Hg2SnS4 (#146)
functional: ML-r²SCAN+rVV10
remark: without LO-TO splitting
maximum zone-center phonon frequency (no LO-TO splitting): 357 cm-1

Li3BaHoO4 (#111)
functional: ML-r2SCAN meta-GGA
remark: without LO-TO splitting
maximum zone-center phonon frequency (no LO-TO splitting): 632 cm-1

BaCu3SbO5 (#109)
functional: ML-r2SCAN meta-GGA
remark: without LO-TO splitting
maximum zone-center phonon frequency (no LO-TO splitting): 703 cm-1

ZnGaAlSe4 (#82)
functional: ML-r²SCAN+rVV10
remark: without LO-TO splitting
maximum zone-center phonon frequency (no LO-TO splitting): 363 cm-1

Ag2Hg3Ga2S2I6 (#2)
functional: ML-HSEsol
remark: without LO-TO splitting
maximum zone-center phonon frequency (no LO-TO splitting): 361 cm-1

KYZnSe3 (#63)
functional: ML-r²SCAN+rVV10
remark: without LO-TO splitting
maximum zone-center phonon frequency (no LO-TO splitting): 242 cm-1

K2YNpO6 (#225)
functional: ML-r2SCAN meta-GGA
remark: without LO-TO splitting
maximum zone-center phonon frequency (no LO-TO splitting): 769 cm-1

Ca2Pa2Zn3Bi3F27 (#14)
functional: ML-r2SCAN meta-GGA
remark: without LO-TO splitting
maximum zone-center phonon frequency (no LO-TO splitting): 543 cm-1

Y2ZnMnO6 (#14)
functional: ML-HSE06 hybrid DFT
remark: without LO-TO splitting
maximum zone-center phonon frequency (no LO-TO splitting): 669 cm-1

MgSc2O4 (#63)
functional: ML-PBE0
remark: without LO-TO splitting
maximum zone-center phonon frequency (no LO-TO splitting): 695 cm-1

Ca2TeS (#122)
functional: ML-r2SCAN meta-GGA
remark: without LO-TO splitting
maximum zone-center phonon frequency (no LO-TO splitting): 272 cm-1

AlCrF6 (R-3)
functional: ML-r2SCAN meta-GGA
remark: without LO-TO splitting
maximum zone-center phonon frequency (no LO-TO splitting): 672 cm-1

ZrSb4O12 (I4/mmm)
functional: ML-HSE06 hybrid DFT
remark: without LO-TO splitting
maximum zone-center phonon frequency (no LO-TO splitting): 893 cm-1

CoAuF6 (#2)
functional: ML-r²SCAN+U
remark: without LO-TO splitting
maximum zone-center phonon frequency (no LO-TO splitting): 634 cm-1

Ca7PbN6 (Pbcn)
functional: ML-r2SCAN meta-GGA
remark: without LO-TO splitting
maximum zone-center phonon frequency (no LO-TO splitting): 596 cm-1

Ba3As3N7 (#13)
functional: ML-r2SCAN meta-GGA
remark: without LO-TO splitting
maximum zone-center phonon frequency (no LO-TO splitting): 953 cm-1

Ag2SiSe3 (#146)
functional: ML-r2SCAN meta-GGA
remark: without LO-TO splitting
maximum zone-center phonon frequency (no LO-TO splitting): 451 cm-1

Cs2PbF6 (#225)
functional: ML-r²SCAN+rVV10
remark: without LO-TO splitting
maximum zone-center phonon frequency (no LO-TO splitting): 518 cm-1

Zn3Cu3P2S8 (P1)
functional: ML-r²SCANh
remark: without LO-TO splitting
maximum zone-center phonon frequency (no LO-TO splitting): 509 cm-1

Sc2GeW2Se7S2 (R3m)
functional: ML-r²SCAN+rVV10
remark: without LO-TO splitting
maximum zone-center phonon frequency (no LO-TO splitting): 384 cm-1

AgCuZrS3 (#63)
functional: ML-r2SCAN meta-GGA
remark: without LO-TO splitting
maximum zone-center phonon frequency (no LO-TO splitting): 331 cm-1

Cs4PtP2 (#166)
functional: ML-r²SCAN+rVV10
remark: without LO-TO splitting
maximum zone-center phonon frequency (no LO-TO splitting): 354 cm-1

MgScNb2N5 (#8)
functional: ML-r2SCAN meta-GGA
remark: without LO-TO splitting
maximum zone-center phonon frequency (no LO-TO splitting): 793 cm-1

Sr2P6O17 (#4)
functional: ML-r2SCAN meta-GGA
remark: without LO-TO splitting
maximum zone-center phonon frequency (no LO-TO splitting): 1365 cm-1